Surrogate-model predictions

## rhombohedral AlF3(10-14)/trigonal GaAsO4(01-12) junction
estimated r2SCAN+rVV10 results
work of separation: 1.31 J/m²